Crystal, Space group, System, Functional, Remark, Result
amorphous Ta₅₀W₅₀, -, -, ML-r2SCAN meta-GGA, a learned potential made the glass, density 15.40 g/cm³
tetragonal BaLaAgTe₃, No. 115, -, ML-HSE06 hybrid DFT, -, electronic part of the relative permittivity (εel) 7.40
monoclinic Ga₂S₃ (digallium trisulfide), No. 12, -, ML-r2SCAN meta-GGA, without LO-TO splitting, highest Γ-point phonon frequency 413 cm-1
anti-ThCr2Si2-type La₂BiO₂(103)/antifluorite potassium telluride (110) interface, -, -, ML-r²SCAN+rVV10 with HSE06 band edges, this method failed a lab check, n-type barrier height 0.85 eV
"orthorhombic nickel monosilicide (011)/fcc copper(100) interface, coincidence cell 2", -, -, ML-r²SCAN+rVV10, this method failed a lab check, W_sep 3.11 J/m²
amorphous S₄₈Te₃₉La₁₃, -, -, ML-r²SCAN+rVV10, a learned potential made the glass, density 4.66 g/cm³
ErPt2 on AlGaN2(0001), -, -, ML-r²SCAN with HSE06 band edges, this method failed a lab check; 4f levels left out, n-type barrier height 1.94 eV
orthorhombic Y₃Mg₄Ni₄, No. 71, -, ML-r2SCAN meta-GGA, -, bulk modulus 71 GPa
tetragonal Na₄Cu₆Mg₂Ge₄SeS₁₂ (100), No. 121, -, ML-r2SCAN meta-GGA, -, ionization potential 4.63 eV
amorphous PbO-Bi₂O₃-BaO (molar ratio 60:17.6:22.4), -, -, ML-r²SCAN+rVV10, a learned potential made the glass, density 7.57 g/cm³
alpha-potassium tetrahydroaluminate (001), -, -, ML-r²SCAN+rVV10, -, surface formation energy 0.21 J/m²
monoclinic Mg₃TiSe₅, No. 13, -, ML-r²SCAN+rVV10, -, formation energy per atom -1.38 eV per atom
"gallium nitride/In₀.₁₈₇₅Al₀.₅Ga₀.₃₁₂₅N, pseudomorphic on Al₀.₅Ga₀.₅N(0001)", -, -, ML-HSE06 + SOC, this method failed a lab check, conduction band offset ΔEc (positive if lower in the first layer) -0.03 eV
silver(111) in contact with yttrium disilicate (110), -, -, ML-r²SCAN+rVV10 with HSE06 band edges, -, n-type barrier height 2.71 eV
amorphous SnO₂-ZnO-Nb₂O₅ (molar ratio 74.1:20.1:5.8), -, -, ML-r²SCAN+rVV10, a learned potential made the glass, formation energy per atom (E_form) -1.86 eV per atom
hexagonal Zn (zinc metal), No. 194, (10-11) slab, ML-r2SCAN meta-GGA, -, E_vac − EF 4.24 eV
orthorhombic Ba₂Si₅N₈, No. 31, "Nᵢ defect, under the most favorable growth conditions for the defect", ML-r²SCAN with HSE06 band edges, further charges may be stable, defect formation energy E^f for a mid-gap Fermi level 4.29 eV
TbPtGa2, R-3m, -, ML-r2SCAN meta-GGA, -, formation energy per atom -0.97 eV per atom
Li2CN2, I4/mmm, -, ML-HSE06 hybrid DFT, -, predicted energy band gap 4.90 eV
MoAlSb, I4mm, -, ML-HSE06 hybrid DFT, -, predicted energy band gap 0.00 eV
cubic yttrium dodecaboride (100)/orthorhombic silver copper sulfide (010) interface, -, -, ML-r²SCAN+rVV10, this method failed a lab check, W_sep 1.75 J/m²
tetragonal Mn₂Ni₄SbAs (111), No. 123, -, ML-r2SCAN meta-GGA, -, surface formation energy 1.14 J/m²
TiNb4Te8, P63/mmc, (0001) surface, ML-RPBE, -, DFT-RPBE adsorption energy E_ads of H -0.23 eV
orthorhombic NaZnSbGe (110), No. 19, -, ML-r2SCAN meta-GGA, -, ionization potential 3.82 eV
amorphous Se₅₂Ge₃₀Sb₁₈, -, -, ML-r²SCAN with HSE06's shift, a learned potential made the glass; this method failed a lab check, predicted Tauc optical gap 0.95 eV
Pt(111) on Al-ended Ti2AlC(0001) (211 MAX structure), -, -, ML-r²SCAN+rVV10, this method failed a lab check, W_sep 4.85 J/m²
monoclinic Rh₂SiSe₅, No. 12, -, ML-r²SCAN+rVV10, -, average electron effective mass 0.62 mₑ
bismuth(0001) in contact with quartz-structured silica(0001), -, -, ML-r²SCAN+rVV10 with HSE06 band edges, -, n-type barrier height 2.09 eV
ytterbium–germanium(111) interface, -, -, ML-r2SCAN meta-GGA, -, interface energy -1.73 J/m²
"In₀.₈₁₂₅Al₀.₁₈₇₅P/Al₀.₅Ga₀.₅As₀.₆₂₅Sb₀.₃₇₅, pseudomorphic on InP(001)", -, -, ML-HSE06 + SOC, this method failed a lab check, conduction band offset ΔEc (positive if lower in the first layer) 0.34 eV
gold(111) in contact with lanthanum phosphate (010), -, -, ML-r²SCAN+rVV10 with HSE06 band edges, -, n-type barrier height 4.42 eV
rhombohedral KSmTeSe, No. 160, -, ML-r²SCAN+rVV10, -, bulk modulus 35.5 GPa